| Crystal | Symmetry | Method | Mean electron effective mass [electron masses] |
|---|---|---|---|
| HfZr3Ti2O12 | No. 6 | ML-r²SCAN | 5.9 |
| SrYCuO2S | No. 9 | ML-r2SCAN+rVV10 | 0.50 |
| K3Y2BiSe6 | No. 74 | ML-r2SCAN+rVV10 | 0.75 |
| Sr2RuSn2O8 | No. 12 | ML-r²SCAN | 8.8 |
| NaCuUTe3 | Cmcm | ML-r²SCAN | 3.0 |
| FrAuSbS3 | No. 12 | ML-r2SCAN+rVV10 | 0.44 |
| AlSiAsO6 | No. 102 | ML-r2SCAN+rVV10 | 0.45 |
| YF3 | No. 5 | ML-r²SCAN | 3.1 |
| FrKNa2I4 | No. 166 | ML-r2SCAN+rVV10 | 0.32 |
| MgPtAs4O12 | C2/c | ML-r2SCAN+U | 0.51 |
| Tm2PaO6 | No. 14 | ML-r²SCAN | 14.8 |
| Ba2LaAg5S6 | No. 12 | ML-r²SCAN | 0.65 |